cubic ordered GaAs0.875P0.125 (F-43m), substitutional magnesium on the gallium site, in the growth regime where the defect forms most readily
functional: ML-r²SCAN with HSE06 band edges
remark: further charges may be stable
defect formation energy at mid-gap: 0.25 eV

triclinic Al1 Cu2 In1 S3 Se1 (P1), substitutional bismuth on the sulfur site
functional: an ML model of the study of a defect (r²SCAN, against HSE06's band edges)
remark: further charges may be stable
E_f(defect) at EF = (EV + EC)/2 for the most favorable chemical potentials: 1.92 eV

orthorhombic Ag2 Se1 Sn1 Te2 (Cmc21), substitutional bismuth on the selenium site, in the growth regime where the defect forms most readily
functional: ML-r²SCAN+rVV10 with HSE06 band edges
remark: further charges may be stable
defect formation energy at mid-gap: 1.23 eV

Ga2O3 (C2/m), F on O's site, in the growth that favours it most
functional: ML-r²SCAN with HSE06 band edges
remark: further charges may be stable
defect formation energy at mid-gap: -0.87 eV

MgGeAs2 (I-42d), Li on Mg's site
functional: an ML model of the study of a defect (r²SCAN, against HSE06's band edges)
remark: further charges may be stable
E_f(defect) at EF = (EV + EC)/2 for the most favorable chemical potentials: 0.43 eV

monoclinic barium lutetium copper oxide Ba3Lu3Cu3O11 (P21), hydrogen interstitial
functional: an ML model of the study of a defect (r²SCAN, against HSE06's band edges)
remark: further charges may be stable
E_f(defect) at EF = (EV + EC)/2 for the most favorable chemical potentials: 0.31 eV

cotunnite-type CaF2, aluminum interstitial
functional: an ML model of the study of a defect (r²SCAN, against HSE06's band edges)
remark: further charges may be stable
E_f(defect) at EF = (EV + EC)/2 for the most favorable chemical potentials: 1.86 eV

tetragonal scandium tin tantalum oxide ScSnTaO6 (P42nm), substitutional ruthenium on the tantalum site, in the growth regime where the defect forms most readily
functional: ML-r²SCAN with HSE06 band edges
remark: further charges may be stable
defect formation energy at mid-gap: 0.88 eV

monoclinic As4 Be2 Si1 Sn1 (Pc), hydrogen interstitial
functional: an ML model of the study of a defect (r²SCAN, against HSE06's band edges)
remark: further charges may be stable
E_f(defect) at EF = (EV + EC)/2 for the most favorable chemical potentials: 1.95 eV

tetragonal calcium beryllium nitride CaBe8N6 (I-4), substitutional lanthanum on the calcium site
functional: an ML model of the study of a defect (r²SCAN, against HSE06's band edges, with one trapped carrier's self-interaction removed)
remark: further charges may be stable
E_f(defect) at EF = (EV + EC)/2 for the most favorable chemical potentials: 0.88 eV

monoclinic Ag2 Cd1 Ge1 Se1 Te3 (Cm), iron interstitial
functional: an ML model of the study of a defect (r²SCAN+rVV10, against HSE06's band edges)
remark: further charges may be stable
E_f(defect) at EF = (EV + EC)/2 for the most favorable chemical potentials: 1.88 eV

triclinic Bi1 Br2 Cl1 S1 Se3 W2 (P-1), substitutional phosphorus on the selenium site
functional: an ML model of the study of a defect (r²SCAN+rVV10, against HSE06's band edges)
remark: further charges may be stable
E_f(defect) at EF = (EV + EC)/2 for the most favorable chemical potentials: 0.74 eV

trigonal calcium magnesium sulfide CaMgS2 (P3m1), substitutional zinc on the sulfur site
functional: an ML model of the study of a defect (r²SCAN+rVV10, against HSE06's band edges)
remark: further charges may be stable
E_f(defect) at EF = (EV + EC)/2 for the most favorable chemical potentials: 2.28 eV

orthorhombic Ba1 O4 P1 Rb1 (Pnma), cadmium interstitial, in the growth regime where the defect forms most readily
functional: ML-r²SCAN with HSE06 band edges
remark: further charges may be stable
defect formation energy at mid-gap: 3.17 eV

Si3N4 (Fd-3m), Ge on N's site, in the growth that favours it most
functional: ML-r²SCAN with HSE06 band edges
remark: further charges may be stable
defect formation energy at mid-gap: 7.54 eV

rhombohedral Al1 As1 Se1 Zn1 (R3m), substitutional gallium on the aluminum site, in the growth regime where the defect forms most readily
functional: ML-r²SCAN with HSE06 band edges
remark: further charges may be stable
defect formation energy at mid-gap: 0.10 eV

Ga5AlSb5As (Pmm2), interstitial As
functional: an ML model of the study of a defect (r²SCAN, against HSE06's band edges)
remark: further charges may be stable
E_f(defect) at EF = (EV + EC)/2 for the most favorable chemical potentials: 2.86 eV

tetragonal copper indium gallium sulfide Cu2InGaS4 (I-4), substitutional praseodymium on the indium site, in the growth regime where the defect forms most readily
functional: ML-r²SCAN with HSE06 band edges
remark: further charges may be stable
defect formation energy at mid-gap: 1.30 eV

orthorhombic O4 S1 Sr1 (Pnma), substitutional carbon on the oxygen site, in the growth regime where the defect forms most readily
functional: ML-r²SCAN with HSE06 band edges
remark: further charges may be stable
defect formation energy at mid-gap: 5.08 eV

monoclinic lithium cobalt iron sulfide Li3CoFeS4 (Cm), sulfur monovacancy, in the growth regime where the defect forms most readily
functional: ML-r²SCAN+rVV10 with HSE06 band edges
remark: further charges may be stable
defect formation energy at mid-gap: 2.09 eV

cubic barium strontium titanium oxide BaSr7Ti8O24 (Pm-3m), titanium antisite on the strontium site, in the growth regime where the defect forms most readily
functional: ML-r²SCAN with HSE06 band edges
remark: further charges may be stable
defect formation energy at mid-gap: -1.13 eV

orthorhombic Cs2LiInBi2 intermetallic (Ibam), hydrogen interstitial
functional: an ML model of the study of a defect (r²SCAN+rVV10, against HSE06's band edges)
remark: further charges may be stable
E_f(defect) at EF = (EV + EC)/2 for the most favorable chemical potentials: 1.34 eV

keutschite (AgCu2AsS4), hydrogen interstitial
functional: an ML model of the study of a defect (r²SCAN, against HSE06's band edges)
remark: further charges may be stable
E_f(defect) at EF = (EV + EC)/2 for the most favorable chemical potentials: 1.48 eV

orthorhombic strontium bismuth tantalum oxide SrBi2Ta2O9 (Cmc21), hydrogen interstitial
functional: an ML model of the study of a defect (r²SCAN, against HSE06's band edges)
remark: further charges may be stable
E_f(defect) at EF = (EV + EC)/2 for the most favorable chemical potentials: -0.06 eV